tetragonal Al4C2SeO in I-4, paired C-on-O and O-on-C antisites, charge: 0 | ML-r²SCAN | ΔE for site exchange of a nearby atom pair 0.71 eV
orthorhombic MgSiN2 in Pmc2_1, paired Si-on-Mg and Mg-on-Si antisites, charge: 0 | ML-r²SCAN | ΔE for site exchange of a nearby atom pair 2.23 eV
monoclinic In7BN8 in Cm, paired B-on-In and In-on-B antisites, charge: 0 | ML-r²SCAN | ΔE for site exchange of a nearby atom pair 0.68 eV
monoclinic NH4LiPO3F in P2_1/c, paired O-on-N and N-on-O antisites, charge: 0 | ML-r²SCAN | ΔE for site exchange of a nearby atom pair 1.23 eV
CuSn2Sb3 in P3m1, Cu and Sb on each other's sites, charge: 0 | ML-r²SCAN | ΔE for site exchange of a nearby atom pair 1.21 eV
orthorhombic AgCu3O2 in Ibam, paired Ag-on-Cu and Cu-on-Ag antisites, charge: 0 | ML-r2SCAN+U | ΔE for site exchange of a nearby atom pair 0.45 eV
monoclinic Cs7SbTe2 in P2_1/m, paired Cs-on-Sb and Sb-on-Cs antisites, charge: 0 | ML-r2SCAN+rVV10 | ΔE for site exchange of a nearby atom pair 2.10 eV
orthorhombic BeGaAsTe in I2_12_12_1, paired Te-on-Be and Be-on-Te antisites, charge: 0 | ML-r²SCAN | ΔE for site exchange of a nearby atom pair 4.93 eV
monoclinic Na3La2YS6 in C2/m, paired Y-on-S and S-on-Y antisites, charge: 0 | ML-r2SCAN+rVV10 | ΔE for site exchange of a nearby atom pair 7.96 eV
Ta10Cu2SiS20 in I4/mmm, Cu and Ta on each other's sites, charge: 0 | ML-r²SCAN | ΔE for site exchange of a nearby atom pair 2.30 eV
hexagonal AlTe in P6_3/mmc, paired Al-on-Te and Te-on-Al antisites, charge: 0 | ML-r2SCAN+rVV10 | ΔE for site exchange of a nearby atom pair 3.76 eV
trigonal BaAg2SnS4 in P3_121, paired Ba-on-S and S-on-Ba antisites, charge: 0 | ML-r2SCAN+rVV10 | ΔE for site exchange of a nearby atom pair 4.28 eV
orthorhombic GaN in Ibam, paired N-on-Ga and Ga-on-N antisites, charge: 0 | ML-r²SCAN | ΔE for site exchange of a nearby atom pair 11.03 eV
V2Ni3Pd2 in C2/m, Pd and V on each other's sites, charge: 0 | ML-r²SCAN | ΔE for site exchange of a nearby atom pair 0.50 eV
tetragonal GeS2 in I-42d, paired S-on-Ge and Ge-on-S antisites, charge: 0 | ML-r²SCAN | ΔE for site exchange of a nearby atom pair 5.09 eV
orthorhombic CrNbO4 in Imm2, paired Cr-on-Nb and Nb-on-Cr antisites, charge: 0 | ML-r²SCAN | ΔE for site exchange of a nearby atom pair 0.25 eV
NiCr2O6 in P-1, Ni and Cr on each other's sites, charge: 0 | ML-r2SCAN+U | ΔE for site exchange of a nearby atom pair 1.59 eV
hexagonal PtSn2 in P6_222, paired Pt-on-Sn and Sn-on-Pt antisites, charge: 0 | ML-r²SCAN | ΔE for site exchange of a nearby atom pair 1.92 eV
orthorhombic CrMnSi in Pnma, paired Mn-on-Cr and Cr-on-Mn antisites, charge: 0 | ML-r²SCAN | ΔE for site exchange of a nearby atom pair 0.36 eV
Sr6ScRh(BO3)6 in R-3, Sr and Sc on each other's sites, charge: 0 | ML-r²SCAN | ΔE for site exchange of a nearby atom pair 1.69 eV
orthorhombic YMn2Te in Pmma, paired Mn-on-Te and Te-on-Mn antisites, charge: 0 | ML-r²SCAN | ΔE for site exchange of a nearby atom pair 2.48 eV
MnBiGe in P4/nmm, Bi and Ge on each other's sites, charge: 0 | ML-r²SCAN | ΔE for site exchange of a nearby atom pair 0.54 eV
Y6PuO12 in R-3, Pu and Y on each other's sites, charge: 0 | ML-r²SCAN | ΔE for site exchange of a nearby atom pair 0.77 eV
rhombohedral TiTaC2 in R-3m, paired Ta-on-Ti and Ti-on-Ta antisites, charge: 0 | ML-r²SCAN | ΔE for site exchange of a nearby atom pair 0.02 eV